ML-r2SCAN+rVV10 gives Tl2CF2 in P-3m1 a magnetic moment of 0.000 μB/atom.